Surrogate-model predictions

Calculations on Ru2Si (010) (Pnma) covered by MoP (10-10) (P-6m2) with ML-r2SCAN+rVV10 yield a W_sep of 3.66 J m⁻².
Calculations on CrB (021) (Cmcm) covered by NiS (11-20) (R3m) with ML-r2SCAN+rVV10 yield a W_sep of 3.94 J m⁻².
With ML-r2SCAN+rVV10, we obtain for I4/mmm NbPd3(001) on P42/nmc ZrO2(001) (remark: this method failed a lab check: work of separation) a W_sep of 2.24 J m⁻².
With ML-r2SCAN+rVV10, we obtain for Li2AgSb (110) (F-43m) covered by Hf5Al3N (10-10) (P63/mcm) (remark: this method failed a lab check: work of separation) a W_sep of 1.98 J m⁻².